According to ML-RPBE, rhombohedral Al12Nb (4-3-11) in R-3 has a RPBE adsorption energy of N of -1.26 eV.
At the ML model of the study of adsorption in HSE06 (starting from r2SCAN's structures) level, hexagonal Co2Nd2I (0001) in P63/mmc shows a ΔE_ads(NH3) at the HSE06 level of -0.72 eV.
According to an ML model of the study of adsorption in HSE06+D4 (starting from r2SCAN's structures), trigonal CsGe2 (0001) in P-3m1 has a C adsorption energy (HSE06+D4) of 4.25 eV.
According to ML-BEEF-vdW, on RPBE's structures, orthorhombic Ir3RuO8 (010) in Immm has an E_ads of CO (BEEF-vdW) of -1.84 eV.
According to an ML model of the study of adsorption in HSE06 (starting from r2SCAN+rVV10's structures), the (201) surface of Pd4C2O in C2/m has a ΔE_ads(CO) at the HSE06 level of -1.32 eV.
According to an ML model of the study of adsorption in HSE06+D4 (starting from r2SCAN+rVV10's structures), tetragonal PdNa3H5 (100) in P4/mbm has a S adsorption energy (HSE06+D4) of -0.44 eV.
According to ML-r2SCAN, trigonal Nb2TiTe4Se2 (01-12) in P3m1 has an O adsorption energy (r2SCAN) of -0.64 eV.
At the ML model of the study of adsorption in HSE06 (starting from r2SCAN's structures) level, hexagonal ReCoN2 (11-20) in P-6m2 shows a ΔE_ads(CO) at the HSE06 level of -1.98 eV.
According to ML-BEEF-vdW, on RPBE's structures, orthorhombic Y3CBi (110) in Cmmm has an adsorption energy ΔE_O calculated with the BEEF-vdW functional of -3.20 eV.
At the ML-RPBE level, triclinic Pa7Cs8Te2As15 (001) in P-1 shows a RPBE-calculated adsorption energy E_ads for OH of -0.14 eV.
According to ML-r2SCAN, orthorhombic GaH (112) in Pnma has a r²SCAN adsorption energy of OH of -0.31 eV.
According to an ML model of the study of adsorption in HSE06 (starting from r2SCAN's structures), tetragonal BaAu8 (301) in I4/mmm has a hydrogen adsorption energy calculated with the HSE06 hybrid functional of -0.03 eV.
According to ML-RPBE, orthorhombic Np2BaS4 (130) in Cmcm has a RPBE-calculated adsorption energy E_ads for CO of -0.51 eV.
At the ML-RPBE level, tetragonal PrGaAg6P3Pt13 (103) in I4/mmm shows a RPBE adsorption energy of H of -0.40 eV.
According to an ML model of the study of adsorption in HSE06+D4 (starting from r2SCAN's structures), monoclinic Ir8Bi4Ti2Sr6O33 (201) in Cm has a H adsorption energy (HSE06+D4) of -1.79 eV.
At the ML-RPBE level, the (110) surface of NdAgHg in Cmc21 shows a RPBE-calculated adsorption energy E_ads for CH3 of 0.67 eV.
According to ML-RPBE, the (210) surface of YGa4Fe2Ag2Sn7 in P2/m has a RPBE adsorption energy of N of 0.17 eV.
According to ML-r2SCAN, trigonal AlAg (0001) in P-3m1 has a r²SCAN adsorption energy of H2O of -0.39 eV.
At the ML-RPBE level, monoclinic Cr4Y2O15 (100) in P21/c shows a RPBE adsorption energy of H of -0.85 eV.
According to ML-RPBE, tetragonal Al2Se2S (110) in I41md has a RPBE adsorption energy of O of 0.70 eV.
At the ML-RPBE level, orthorhombic NbHf3C4 (110) in Cmmm shows a RPBE adsorption energy of O of -1.28 eV.
At the ML-RPBE level, the (210) surface of LaGaSn in Pnma shows a RPBE adsorption energy of O of -1.24 eV.
According to an ML model of the study of adsorption in HSE06+D4 (starting from r2SCAN's structures), the (001) surface of VCu in P4/nmm has an E_ads of OH (HSE06+D4) of -0.85 eV.
At the ML model of the study of adsorption in HSE06 (starting from r2SCAN's structures) level, the (213) surface of Mo5N3 in I4/mcm shows an oxygen adsorption energy calculated with the HSE06 hybrid functional of -1.47 eV.
According to ML-RPBE, monoclinic PtPd5GeSi2 (111) in Pm has a RPBE adsorption energy of O of 0.32 eV.
At the ML model of the study of adsorption in HSE06+D4 (starting from r2SCAN's structures) level, the (010) surface of TeSe3 in P21/c shows an E_ads of NH3 (HSE06+D4) of -0.47 eV.
According to an ML model of the study of adsorption in HSE06 (starting from r2SCAN's structures), tetragonal Pt4Cr3 (001) in I4/mmm has a hydrogen adsorption energy calculated with the HSE06 hybrid functional of -0.35 eV.
According to ML-r2SCAN, trigonal Ti4B2N3 (10-11) in P-3m1 has a r²SCAN adsorption energy of CO of -2.06 eV.
At the ML-RPBE level, the (210) surface of SrLa2Sn2 in P4/mbm shows a RPBE-calculated adsorption energy E_ads for CH3 of 0.23 eV.
At the ML-RPBE level, monoclinic CuPd6Mn2 (31-2) in C2/m shows a RPBE-calculated adsorption energy E_ads for OH of 0.08 eV.
According to an ML model of the study of adsorption in HSE06 (starting from r2SCAN's structures), orthorhombic AlAu2Y6 (001) in Immm has a hydrogen adsorption energy calculated with the HSE06 hybrid functional of -1.16 eV.
At the ML model of the study of adsorption in HSE06 (starting from r2SCAN's structures) level, orthorhombic InBa3P3 (001) in Pnma shows a hydrogen adsorption energy calculated with the HSE06 hybrid functional of 0.30 eV.